Learned estimates of DFT results (not calculations):

ML-DFT (r2SCAN) run on La6VGa3Cu2Ni3 (P-3m1) finished: average interband contribution to Im(ε) in the 800–2500 nm range = 43.7
ML-DFT (r2SCAN) run on HfRu8Si7 (Pm-3m) finished: average interband contribution to Im(ε) in the 800–2500 nm range = 16.6
ML-DFT (r2SCAN) run on Sc3TiIn2Sb2C3 (P3m1) finished: average interband contribution to Im(ε) in the 800–2500 nm range = 32.7
ML-DFT (r2SCAN) run on Mo4P3Te2 (R-3m) finished: average interband contribution to Im(ε) in the 800–2500 nm range = 19.9
ML-DFT (r2SCAN) run on Y2Pt4CuAs3 (P-4m2) finished: average interband contribution to Im(ε) in the 800–2500 nm range = 27.2
ML-DFT (r2SCAN) run on Hf6PtGa (Pm-3) finished: average interband contribution to Im(ε) in the 800–2500 nm range = 48.0
ML-DFT (r2SCAN) run on CaP2Ga2Al3 (P6_3/mmc) finished: average interband contribution to Im(ε) in the 800–2500 nm range = 9.3
ML-DFT (r2SCAN) run on NdIr2In (Fm-3m) finished: average interband contribution to Im(ε) in the 800–2500 nm range = 54.1
ML-DFT (r2SCAN) run on La2Mn3ZnIrPd2 (I4/mmm) finished: average interband contribution to Im(ε) in the 800–2500 nm range = 35.9
ML-DFT (r2SCAN) run on Ni5IrS8 (F-43m) finished: average interband contribution to Im(ε) in the 800–2500 nm range = 33.4
ML-DFT (r2SCAN) run on Nb2Ru5SnB2 (P4/mbm) finished: average interband contribution to Im(ε) in the 800–2500 nm range = 17.9
ML-DFT (r2SCAN) run on La2Ge6Sn (P-3m1) finished: average interband contribution to Im(ε) in the 800–2500 nm range = 53.6
ML-DFT (r2SCAN) run on Zr3IrTe (Cmcm) finished: average interband contribution to Im(ε) in the 800–2500 nm range = 34.8
ML-DFT (r2SCAN) run on Nb9Co6B4P3Se9 (Pmm2) finished: average interband contribution to Im(ε) in the 800–2500 nm range = 20.6
ML-DFT (r2SCAN) run on NiAg2Ge5 (I4/mmm) finished: average interband contribution to Im(ε) in the 800–2500 nm range = 57.7
ML-DFT (r2SCAN) run on TiMnNiAl (F-43m) finished: average interband contribution to Im(ε) in the 800–2500 nm range = 30.8